Estimates for ideal, clean interfaces

{"compound": "F-43m VFeSb(100)/I-42d MgGeP2(001) interface", "method": "ML-predicted r2SCAN+rVV10", "ideal work of separation (W_sep) [J m⁻²]": 2.4}
{"compound": "Im-3m V(100)/P6_3/mmc CrSb(10-10) interface", "method": "ML-predicted r2SCAN+rVV10", "ideal work of separation (W_sep) [J m⁻²]": 3}
{"compound": "Fm-3m Co2MnGa(111) on Fm-3m Ag(110)", "method": "ML-predicted r2SCAN+rVV10", "ideal work of separation (W_sep) [J m⁻²]": 2.8}
{"compound": "P2_1/m HfSe3(001)/Pm-3m SrTiO3(110) interface", "method": "ML-predicted r2SCAN+rVV10", "ideal work of separation (W_sep) [J m⁻²]": 0.4}
{"compound": "Fm-3m Ir(111)/P6_3/mmc WB2(0001) interface", "method": "ML-predicted r2SCAN+rVV10", "ideal work of separation (W_sep) [J m⁻²]": 6.1}
{"compound": "Pm-3n Mo3Ge(100)/I-4 Cu2ZnSnSe4(100) interface", "method": "ML-predicted r2SCAN+rVV10", "remark": "this method failed a lab check: work of separation", "ideal work of separation (W_sep) [J m⁻²]": 2.6}
{"compound": "Fm-3m Ir(110)/I4/mmm Ba2ZrO4(110) interface", "method": "ML-predicted r2SCAN+rVV10", "remark": "this method failed a lab check: work of separation", "ideal work of separation (W_sep) [J m⁻²]": 1.8}
{"compound": "Pm-3m TmAu(111)/P6_3/mmc LaSeF(0001) interface", "method": "ML-predicted r2SCAN+rVV10", "remark": "this method failed a lab check: work of separation", "ideal work of separation (W_sep) [J m⁻²]": 1.7}
{"compound": "P63/mmc Ta2GaC(0001) on R-3m Pt2Te3(0001)", "method": "ML-predicted r2SCAN+rVV10", "ideal work of separation (W_sep) [J m⁻²]": 2.1}
{"compound": "Pm-3m ThTe(100)/Pnma Co2Si(001) interface", "method": "ML-predicted r2SCAN+rVV10", "ideal work of separation (W_sep) [J m⁻²]": 4.3}
{"compound": "Pm-3m ZrRu(111) on Cmcm CaAg(010)", "method": "ML-predicted r2SCAN+rVV10", "ideal work of separation (W_sep) [J m⁻²]": 2.5}
{"compound": "P-3m1 Ta2C(01-11)/Cmcm FeAl6(001) interface", "method": "ML-predicted r2SCAN+rVV10", "ideal work of separation (W_sep) [J m⁻²]": 3.1}
{"compound": "F-43m CdTe(111)B/Pn-3m SiC2N4(111) interface", "method": "ML-predicted r2SCAN+rVV10", "ideal work of separation (W_sep) [J m⁻²]": 0.8}
{"compound": "P6_3mc Ru7B3(0001)/P-3m1 HfSe2(0001) interface", "method": "ML-predicted r2SCAN+rVV10", "remark": "this method failed a lab check: work of separation", "ideal work of separation (W_sep) [J m⁻²]": 1.6}
{"compound": "P4/mmm MnPt(001) on Cmce CoGe2(111)", "method": "ML-predicted r2SCAN+rVV10", "ideal work of separation (W_sep) [J m⁻²]": 3.5}
{"compound": "P6/mmm HfB2(11-20)/P4/nmm LaSF(101) interface", "method": "ML-predicted r2SCAN+rVV10", "remark": "this method failed a lab check: work of separation", "ideal work of separation (W_sep) [J m⁻²]": 1.7}
{"compound": "R3m CsGeI3(11-20)/Fm-3m NaBr(100) interface", "method": "ML-predicted r2SCAN+rVV10", "ideal work of separation (W_sep) [J m⁻²]": 0.2}
{"compound": "Cd(0001)/AlN(11−20) interface", "method": "ML-predicted r2SCAN+rVV10", "remark": "this method failed its lab check", "separation work [J m⁻²]": 0.8}
{"compound": "Cmcm TaB(001)/Fm-3m ThSe(100) interface", "method": "ML-predicted r2SCAN+rVV10", "ideal work of separation (W_sep) [J m⁻²]": 2.8}
{"compound": "Cmcm ScGe2(001)/Pm-3m K3OI(100) interface", "method": "ML-predicted r2SCAN+rVV10", "remark": "this method failed a lab check: work of separation", "ideal work of separation (W_sep) [J m⁻²]": 1.3}
{"compound": "Im-3m W(110) on Pm-3m MgAg(100)", "method": "ML-predicted r2SCAN+rVV10", "ideal work of separation (W_sep) [J m⁻²]": 2.8}
{"compound": "Cmcm ScSi(010)/Fm-3m K2Te(110) interface", "method": "ML-predicted r2SCAN+rVV10", "remark": "this method failed a lab check: work of separation", "ideal work of separation (W_sep) [J m⁻²]": 0.6}
{"compound": "P-31m PbSb2O6(11-20)/Fm-3m Be2C(111) interface", "method": "ML-predicted r2SCAN+rVV10", "ideal work of separation (W_sep) [J m⁻²]": 1.8}
{"compound": "Pnnm FeSe2(001) on R-3m KPrS2(10-14)", "method": "ML-predicted r2SCAN+rVV10", "ideal work of separation (W_sep) [J m⁻²]": 0.6}